Approximate values from a learned model

Crystal & Symmetry & System & Functional & Remark & Result \\
\hline
monoclinic BiIrS2 & P2/m & - & ML-r2SCAN+rVV10 & - & ΔEf -0.38 eV atom⁻¹ \\
amorphous Ga0.1Ge0.23Sb0.19Se0.48 & - & - & an ML model of a learned potential & - & density (d) 4.99 g/cc \\
monoclinic Sr2ScUS6 & P2_1/c & (011) face, from the bulk band edges & ML-HSE06 & - & ionisation energy 5.84 eV \\
PdZrNi2Bi2 & I-42d & (101) surface, from the bulk band edges & ML-HSE06 & - & ionisation energy 4.26 eV \\
orthorhombic AgMgAuHfO4 & Pmma & - & ML-r²SCAN & - & predicted band gap 1.79 eV \\
Ba9Y2Si5O14 & R3 & Ba migration by the vacancy mechanism, charge: 2, path: the easiest & ML-HSE06 on a learned potential's paths & - & activation energy for migration 1.18 eV \\
tetragonal SrVO4 & I4_1/a & absolute temperature 300 K & ML-r²SCAN & - & lattice thermal conductivity κ_pure of isotopically pure material 3.20 W/m·K \\
Mo7WS3O21 & R3 & - & ML-r2SCAN+U+rVV10 & - & predicted band gap 1.87 eV \\
orthorhombic Ag2Au7Ge2 & Immm & neutral vacant Ag site, Ag-rich & ML-r²SCAN & - & defect formation energy 0.41 eV \\
YB2(10-10)/MnO(100) contact & - & - & ML-r2SCAN+rVV10 with HSE06 band edges & this method failed a lab check & n-type barrier height 1.18 eV \\
amorphous Al0.51Bi0.3Sb0.19 & - & - & ML-r2SCAN+rVV10 & a learned potential made the glass & formation energy E_f -0.02 eV atom⁻¹ \\
amorphous silicon zirconium oxynitride (Zr/(Si+Zr) = 0.14, N/(N+O) = 0.78) & - & - & ML-r2SCAN with HSE06's shift & a learned potential made the glass; this method failed a lab check & predicted Tauc bandgap Eg 3.58 eV \\
orthorhombic TaPd & Cmmm & (100) face & ML-r²SCAN & - & E_surf 2.30 J/m² \\
orthorhombic Li6ZrIn & Amm2 & - & ML-r²SCAN & - & ΔEf -0.04 eV atom⁻¹ \\
InGaO3(0001) with a KCl(100) overlayer & - & - & ML-r2SCAN+rVV10 with HSE06 band edges & - & VBM of KCl relative to InGaO3 -0.05 eV \\
monoclinic K3Ce(PO4)2 & P2_1/m & - & ML-r2SCAN+U & without LO-TO splitting & top zone-centre optical mode 1111 cm^-1 \\
Fe2SiRh15O28 & Pna21 & - & ML-r2SCAN+U+rVV10 & - & ΔEf -1.18 eV atom⁻¹ \\
Pd impurity in Al at T = 450 K & - & - & ML-r²SCAN & - & ΔG_seg at grain boundaries -0.39 eV \\
orthorhombic MgTa2S4 & Imm2 & - & ML-r2SCAN+rVV10 & - & κL (avg., isotopically pure, 300 K, r2SCAN-BTE) 15.4 W/m·K \\
orthorhombic SrCu & Cmcm & (150) face & ML-r2SCAN+rVV10 & - & E_surf 0.63 J/m² \\
ZrSi(210)–Co(0001) interface & - & - & ML-r2SCAN+rVV10 & this method failed a lab check & work of separation W_sep 3.51 J/m² \\
MgZn4Se5 & Cmc21 & - & ML-r2SCAN+rVV10, quasi-harmonic to first order & - & average linear CTE at 300 K (r2SCAN) 6.8 ppm/°C \\
Mg3TiPt2 & Fd-3m & (211) surface & ML-r²SCAN & - & work function φ 3.79 eV \\
Rb2Ge3Hg & Pmma & - & ML-r²SCAN & - & ΔEf -0.20 eV atom⁻¹ \\
orthorhombic ZnSiAsP & I2_12_12_1 & vacant Si site & ML-HSE06 & further charges may be stable & (+/0) level relative to the valence band maximum 0.58 eV \\
orthorhombic Pd6Ga2S9 & F222 & (311) face & ML-r²SCAN & - & Ead of S using r²SCAN -0.21 eV \\
tetragonal CaPu2Bi2O & P4/mmm & (001) face & ML-r2SCAN+rVV10 & - & work function φ 3.00 eV \\
hexagonal zinc telluride & P6_422 & substitutional Cu impurity at the Zn site & an ML model of the study of a defect (r2SCAN+rVV10, against HSE06's band edges) & further charges may be stable & defect formation enthalpy at mid-gap EF under the growth conditions most favourable to the defect -0.08 eV \\
LiZnSb & F-43m & - & ML-HSEsol & without LO-TO splitting & top zone-centre optical mode 294 cm^-1 \\
amorphous As0.34Sb0.24Se0.42 & - & - & ML-r2SCAN with HSE06's shift & a learned potential made the glass; this method failed a lab check & predicted Tauc bandgap Eg 1.07 eV \\
TaPt7 & P-6m2 & - & ML-r²SCAN & - & plasma frequency 3.95 eV \\
amorphous aluminum scandium bismuth oxynitride (Sc/(Al+Sc+Bi) = 0.27, Bi/(Al+Sc+Bi) = 0.17, N/(N+O) = 0.12) & - & - & ML-r2SCAN+rVV10 & a learned potential made the glass & formation energy E_f -2.85 eV atom⁻¹ \\